Estimated by a model fitted to DFT

Fm-3m Xe(100) on Cmc21 Bi2GeO5(110) was studied in ML-r2SCAN+rVV10, where its work of separation (WoS) equals 0.17 J m⁻². Within ML-r2SCAN+rVV10, a VH2 (111)/TiGe2 (111) stack is found to have a work of separation (WoS) of 1.77 J m⁻². Within ML-r2SCAN+rVV10, a Sc5Ge3 (0001)/La4O4Se3 (100) stack (remark: this method failed a lab check: work of separation) is found to have a work of separation (WoS) of 1.91 J m⁻². Sr(001) on SiO2(111) (α-cristobalite structure) was studied in ML-r2SCAN+rVV10 (remark: this method failed a lab check: a work of adhesion's change between two substrates), where its interfacial cleavage energy equals 1.43 J m⁻². a cubic PbTiO3 (100)/LaP (100) stack was studied in ML-r2SCAN+rVV10, where its work of separation (WoS) equals 1.14 J m⁻². a Cu3Al (100)/Hf2S (0001) stack was studied in ML-r2SCAN+rVV10, where its work of separation (WoS) equals 3.7 J m⁻². Within ML-r2SCAN+rVV10, F-43m CuI(100) on F-43m GaSb(100) is found to have a work of separation (WoS) of 0.68 J m⁻². Within ML-r2SCAN+rVV10, a HfSe3 (101)/ZnSnP2 (100) stack is found to have a work of separation (WoS) of 0.71 J m⁻². Within ML-r2SCAN+rVV10, Fd-3m Pd13Te3(111) on Pm-3m Cu3Au(111) is found to have a work of separation (WoS) of 2.79 J m⁻². Within ML-r2SCAN+rVV10, P63/mmc VP(10-10) on P-6m2 NbN(10-10) is found to have a work of separation (WoS) of 1.46 J m⁻². Within ML-r2SCAN+rVV10, P4/mmm CuAu(110) on Im-3m Li(111) is found to have a work of separation (WoS) of 2.39 J m⁻². Within ML-r2SCAN+rVV10, a Nb6C5 (110)/OsAl2 (001) stack (remark: this method failed a lab check: work of separation) is found to have a work of separation (WoS) of 3.04 J m⁻². Within ML-r2SCAN+rVV10, the Zr (0001)/W2B (101) interface (remark: this method has passed no lab check, and failed one on pairs that react) is found to have an interfacial cleavage energy of 5.18 J m⁻². Within ML-r2SCAN+rVV10, a LaInO3 (100)/Mg2GeO4 (110) stack is found to have a work of separation (WoS) of 3.01 J m⁻². Within ML-r2SCAN+rVV10, a Nb3Ge (100)/MgTe2 (100) stack (remark: this method failed a lab check: work of separation) is found to have a work of separation (WoS) of 2.52 J m⁻². Within ML-r2SCAN+rVV10, P63/mmc Ta4AlC3(0001) on P63/mmc Ta2AlC(0001) is found to have a work of separation (WoS) of 6.6 J m⁻².